Calculated results with some random noise added

monoclinic HfO2, C_O-La_Hf complex by approximate HSE06 (remark: the host may rearrange around C_O–La_Hf(+5); C_O–La_Hf(+5) may not be converged; the host may rearrange around C_O(+6); C_O(+6) may not be converged) => binding energy of the +5 complex 2.23 eV